Estimates, from a fitted model

Columns: ML-estimated fundamental gap [eV]; ML-estimated ΔH_f [eV/atom]; ML-estimated thermal conductivity [W/(cm K)]; ML-estimated Debye temperature θ_D [kelvin]
Sn$_{0.89}$Si$_{0.11}$O$_{2}$: 4.0 -2.07 0.292 562
O4 Pt3 Sr1: 0.30 -1.23 0.074 336
sodium hexabromorhenate (R$\bar{3}$, rhombohedral): 1.9 -1.06 0.0071 133
Ba3 Cl1 O8 Se3: 4.5 -2.12 0.0145 255
Fe$_{0.3}$Ru$_{0.7}$Sb$_{2}$: 0.12 -0.15 0.050 332
Cu1 O4 Yb2: 2.4 -2.85 0.0498 364
Zn$_{2.98}$Cd$_{0.02}$P$_{2}$: 1.3 -0.35 0.0386 335
Ag3 K1 S2: 1.3 -0.50 0.00470 190